# Properties predicted by machine learning for possibly hypothetical materials

crystal & space group & method & result \\
\hline
Ni$_3$Zn$_2$Al & P$\bar{3}$m1, trigonal & ML-DFT (r2SCAN) & Debye temperature 352 K \\
Fe5Hf & Cmmm & ML-DFT (r2SCAN) & magnetic moment 1.909 Bohr magnetons per atom \\